These calculated values have been blurred a little, so none is exact.

In approximate r2SCAN+rVV10 with HSE06 band edges, the conduction band step from La4Ti3O12 to SiO2 associated with P3221 SiO2(10-10) on R-3 La4Ti3O12(0001) is 2.5 eV.
Result for a MgSiAs2(001)/Cu2ZnSiTe4(001) junction, approximate r2SCAN+rVV10 with HSE06 band edges level, conduction band step from Cu2ZnSiTe4 to MgSiAs2: 0.6 eV.
The approximate r2SCAN+rVV10 with HSE06 band edges value of the conduction band step from SeO2 to BiO2 for a BiO2(100)/SeO2(100) junction is -0.11 eV.
We report the approximate r2SCAN+rVV10 with HSE06 band edges conduction band step from ZnS to CsF for a CsF(100)/cubic ZnS(110) junction as 2.57 eV.
Based on approximate r2SCAN+rVV10 with HSE06 band edges, the conduction band step from YInO3 to ZrSiO4 for a ZrSiO4(100)/YInO3(10-10) junction is estimated at 2.04 eV.
Within the approximate r2SCAN+rVV10 with HSE06 band edges approximation, the conduction band step from WS2 to Bi2Al4O9 for a Bi2Al4O9(010)/WS2(0001) junction takes the value about 1.78 eV.
Based on approximate r2SCAN+rVV10 with HSE06 band edges, the conduction band step from TlErS2 to SiC2N4 for a SiC2N4(100)/TlErS2(0001) junction (remark: 4f levels left out) is estimated at 1.9 eV.
With approximate r2SCAN+rVV10 with HSE06 band edges, the conduction band step from Cs2HgO2 to Bi2Te2S for a Bi2Te2S(0001)/Cs2HgO2(001) junction is about -3.36 eV.
For a system consisting of a ScN(100)/ZnO(10-10) junction, the approximate r2SCAN+rVV10 with HSE06 band edges conduction band step from ZnO to ScN is -0.2 eV.
The conduction band step from CsPbCl3 to Ar for an Ar(100)/CsPbCl3(100) junction, according to approximate r2SCAN+rVV10 with HSE06 band edges, is 2.43 eV.
